* Li<sub>2</sub>HfO<sub>3</sub> (C2/m, No. 12): ML-r2SCAN meta-GGA vibrational free energy (1000 K) -219 meV/atom